Estimated by a model fitted to DFT

Within ML-HSE06, P on the S site next to Sc at a Mo site in bulk 2H-MoS2 (remark: shallow levels aren't counted) is found to have a ε(-2/-3) above the valence band maximum of 1.11 eV.
Within surrogate HSE06, Ga on As's site next to Mg on Ga's site in zinc-blende GaAs (remark: shallow levels aren't counted) is found to have a thermodynamic charge transition level (+1/0) from the valence band of 0.13 eV.
Within ML-predicted HSE06, the 1NN complex of interstitial N with interstitial Li in 4H-SiC (remark: shallow levels aren't counted) is found to have a transition level above valence band (+1/0) of 1.08 eV.
Within estimated HSE06, the P_O substitutional defect in the first coordination shell of an interstitial C atom in wurtzite ZnO (remark: shallow levels aren't counted) is found to have a transition level above valence band (+2/+1) of 0.69 eV.
Within ML-predicted HSE06, the Li_i defect and an extra O atom between lattice sites side by side in beta-Ga2O3 (C2/m) (remark: shallow levels aren't counted) is found to have a transition level for +1/-1 relative to the VBM of 2.61 eV.
Within surrogate HSE06, a complex of Na on the Zr site and Si in place of one Zr atom in monoclinic ZrO2 (remark: shallow levels aren't counted) is found to have a transition level above valence band (+1/0) of 0.73 eV.
The 1NN complex of S occupying one O site with Ga at a site normally held by O in low quartz (SiO2) was studied in ML-estimated HSE06 (remark: shallow levels aren't counted), where its thermodynamic charge transition level (+1/0) from the valence band equals 3.82 eV.
Within ML-estimated HSE06, substitutional Re on the Be sublattice paired with a V_O vacancy in wurtzite BeO (P63mc) (remark: shallow levels aren't counted) is found to have a thermodynamic charge transition level (+4/+3) from the valence band of 1.82 eV.
Within surrogate HSE06, Fe on Ga's site next to interstitial Ga in wurtzite GaN (P63mc) (remark: shallow levels aren't counted) is found to have a ε(+2/0) − E_V of 2.62 eV.
Within estimated HSE06, Fe on Al's site next to interstitial Al in sapphire (Al2O3) (remark: shallow levels aren't counted) is found to have a transition level above valence band (+1/0) of 6.43 eV.
Within ML-HSE06, the P_Te-Fe_i complex in zinc-blende CdTe (remark: shallow levels aren't counted) is found to have a 0/-1 level, VBM-referenced of 1.33 eV.
Within ML-predicted HSE06, Si substituting for O next to the Na_i defect in monoclinic HfO2 (remark: shallow levels aren't counted) is found to have a thermodynamic +7/+5 level above the valence band of 1.78 eV.
Within ML-HSE06, Te on O's site next to interstitial H in rutile TiO2 (P42/mnm) (remark: shallow levels aren't counted) is found to have a (+5/+3) level measured from the valence band maximum of 0.99 eV.
A complex of substitutional tellurium on the sulfur sublattice and a missing zinc atom in zinc-blende ZnS was studied in estimated HSE06 (remark: shallow levels aren't counted), where its transition level above valence band (+3/+2) equals 0.49 eV.
Within estimated HSE06, a complex of the O interstitial and one Fe atom in place of a host Si atom at nearest-neighbour separation in beta-Si3N4 (remark: shallow levels aren't counted) is found to have a -1/-2 charge-state transition energy above the VBM of 2.83 eV.
Within estimated HSE06, chlorine replacing an arsenic atom next to an extra, interstitial beryllium atom in zinc-blende AlAs (F-43m) (remark: shallow levels aren't counted) is found to have a transition level above valence band (+1/0) of 1.39 eV.
Within surrogate HSE06, a vanadium interstitial defect paired with a substitutional P impurity at the Ge site in zinc-blende GeSi (ordered arrangement of the alloy atoms) (remark: shallow levels aren't counted) is found to have a donor level (+/0) above E_v of 0.8 eV.
Within ML-estimated HSE06, W on La's site next to interstitial O in hexagonal La2O3 (remark: shallow levels aren't counted) is found to have a transition level for -4/-5 relative to the VBM of 5.12 eV.
P on the O sublattice adjacent to Se on the O sublattice in bixbyite In2O3 (Ia-3) was studied in ML-predicted HSE06 (remark: shallow levels aren't counted), where its +3/+1 ionization level above the VBM equals 1.65 eV.
Hf substituting for Mg beside a F atom occupying an O site in MgO (Fm-3m) was studied in ML-HSE06 (remark: shallow levels aren't counted), where its thermodynamic +2/+1 level above the valence band equals 4.93 eV.
Within surrogate HSE06, the Mn_Ce-Sb_Ce complex in ceria (CeO2) (Fm-3m) (remark: shallow levels aren't counted) is found to have a ε(+2/+1) above the valence band maximum of 1.1 eV.
Within surrogate HSE06, the B_Si-Cl_O pair in zircon, ZrSiO4 (remark: shallow levels aren't counted) is found to have a ε(+2/+1) above the valence band maximum of 0.41 eV.
Nb replacing an Al atom paired with a V_Al vacancy in wurtzite AlN was studied in ML-HSE06 (remark: shallow levels aren't counted), where its ε(-2/-3) referenced to the valence band edge equals 5.34 eV.
Within estimated HSE06, substitutional bismuth paired with a vanadium interstitial in diamond cubic Si (Fd-3m) (remark: shallow levels aren't counted) is found to have a charge-state transition level (1+/0) referenced to the VBM of 0.81 eV.